Learned estimates of DFT results.

Within ML-HSE06, Pd$_3$S$_8$ (R$\bar{3}$) is found to have an estimated electronic band gap of 0.00 eV.
A vacant F site (Va_F) in CsZrS2F (P21/m) was studied in ML-DD-RSH-CAM (remark: further charges may be stable), where its (0/+1) charge transition level above the VBM equals 3.34 eV.
The (10-1) surface of Na2Cr2SnSe6 (C2/m) was studied in ML-r²SCAN, where its surface energy per unit area equals 0.36 J m⁻².
Within ML-r²SCAN, ScInTeO$_6$ (P312) is found to have an estimated electronic band gap of 3.16 eV.
Within ML-r²SCAN, the (01-12) surface of Ba4PtO6 (R-3c) (from the bulk band edges) is found to have a valence band maximum below the vacuum level of 1.87 eV.
the P6/mmm YCu$_5$(0001)/F$\bar{4}$3m BAs(100) contact was studied in ML-r2SCAN+rVV10 with HSE06 band edges (remark: this method failed a lab check), where its n-type Schottky barrier equals 1.35 eV.
Sr$_2$La$_3$Ga$_2$Fe$_7$Pb (R$\bar{3}$m) was studied in ML-r²SCAN, where its shear modulus equals 26.8 GPa.
Within ML-HSE06, Ga2H11Pt2C10NCl8 (P-4) is found to have an estimated electronic band gap of 3.63 eV.